Calculated results with some random noise added

- monoclinic HfO2, tungsten at a hafnium site next to an oxygen vacancy: approximate HSE06 binding energy (positive if they attract) (W_Hf(0) + v_O(+1) → W_Hf–v_O(+1)) 0.32 eV